formula; space group; system; functional; result
TiVW2 (112) surface; Immm; -; ML-r²SCAN; adsorption energy of S by r2SCAN -3.47 eV
Sc2Zr3Ge4; P21/c; (100) surface; ML-BEEF-vdW, on RPBE's structures; adsorption energy of CO by BEEF-vdW -1.59 eV
Y6Sn8Rh4S17 (104) surface; P4/mmm; -; ML-RPBE; adsorption energy of H by RPBE -0.31 eV
In3Pb2C3O5 (02-1) surface; P-1; -; ML-RPBE; adsorption energy of H by RPBE 0.36 eV
PrYAsP (0001) surface; P-3m1; -; ML-RPBE; adsorption energy of H by RPBE -0.15 eV
Fe6Ge9Rh (0001) surface; P321; -; ML-RPBE; adsorption energy of S by RPBE -0.81 eV
Ag2GeS3 (100) surface; Cmc2_1; -; an ML model of the study of adsorption in HSE06+D4 (starting from r2SCAN's structures); adsorption energy of S by HSE06+D4 1.34 eV
MgScNi; P4/nmm; (001) surface; ML-RPBE; adsorption energy of N by RPBE -1.06 eV
Li25Ti7N16 (10-10) surface; P-3m1; -; ML-RPBE; adsorption energy of OH by RPBE -1.84 eV
Ra2AgSe (010) surface; Cmcm; -; an ML model of the study of adsorption in HSE06+D4 (starting from r2SCAN's structures); adsorption energy of CO by HSE06+D4 -0.73 eV
silicon carbide (20-25) surface; R-3m; -; ML-RPBE; adsorption energy of Cl by RPBE -1.44 eV
Ag3Al (110) surface; Fm-3m; -; ML-r²SCAN; adsorption energy of H2O by r2SCAN -0.49 eV
Zr2Mn3Fe (013) surface; Ama2; -; ML-r²SCAN; adsorption energy of H by r2SCAN -1.04 eV
La2PdS5 (112) surface; Pc; -; an ML model of the study of adsorption in HSE06+D4 (starting from r2SCAN's structures); adsorption energy of HCOO by HSE06+D4 -1.78 eV
Ca3YN3 (100) surface; P2_1/c; -; an ML model of the study of adsorption in HSE06+D4 (starting from r2SCAN+rVV10's structures); adsorption energy of S by HSE06+D4 -2.52 eV
CaCr2Al9 (11-20) surface; P6/mmm; -; ML-RPBE; adsorption energy of OH by RPBE -1.40 eV
Sr3PdPtO6 (10-14) surface; R-3c; -; ML-r²SCAN; adsorption energy of N by r2SCAN 1.54 eV
Zn2Ta3N4 (0001) surface; R-3m; -; ML-RPBE; adsorption energy of N by RPBE 0.53 eV
Os2CuAl (010) surface; Immm; -; ML-r²SCAN; adsorption energy of O by r2SCAN -0.60 eV
LiAgZnGeS4 (010) surface; Pc; -; an ML model of the study of adsorption in HSE06 (starting from r2SCAN's structures); adsorption energy of CO by HSE06 -0.33 eV
Ti5In3 (001) surface; Fmmm; -; ML-r²SCAN; adsorption energy of CO by r2SCAN -3.12 eV
Hf6Mg3Al4Ge3; P-62m; (11-20) surface; ML-RPBE; adsorption energy of H by RPBE -0.87 eV
AgHfZnSiS4 (011) surface; Pna2_1; -; ML-RPBE; adsorption energy of H by RPBE -0.23 eV
NbCrFe2; Pnma; (001) surface; an ML model of the study of adsorption in HSE06+D4 (starting from r2SCAN's structures); adsorption energy of H by HSE06+D4 -1.09 eV